Task: estimate the ML-r2SCAN+rVV10 result for K5ICl4 (space group #71).
Answer: energy separation between the two highest valence bands 0.031 eV

Q: What does ML-r2SCAN+rVV10 give for Cd2GaTe2WSe5 (space group P3)?
A: The energy separation between the two highest valence bands is 0.195 eV.